Rough figures, taken from calculations and perturbed at random

## monoclinic HfO2, nearest-neighbour configuration of the O vacancy and the V_O defect
approximate HSE06 results
binding energy for v_O(0) + v_O(0) → v_O–v_O(0): -0.1 eV